ML-HSE06 gives Lu$_2$Se$_3$(131) (C2/m, no. 12) (from the bulk band edges) an E$_{vac}$ − E$_{VBM}$ of 5.69 eV.